# A fitted model's guesses for possibly hypothetical materials

| Formula | Symmetry | Theory | Result |
|---|---|---|---|
| (0001) ORb<sub>2</sub> surface | P-3m1 | ML-r²SCAN+rVV10 | surface energy σ 0.14 J/m² |
| Cd<sub>16</sub>Fe<sub>7</sub>NiSe<sub>32</sub>Sn<sub>8</sub> | Cm | ML-r2SCAN | bulk modulus B 42.4 GPa |
| RhSiP | Pmn21 | ML-r2SCAN | shear modulus G 107 GPa |
| Bi(0001) on Ca-ended CaTiO3(010) (orthorhombic perovskite structure) | - | ML-r²SCAN+rVV10 with HSE06 band edges | electron Schottky barrier 2.04 eV |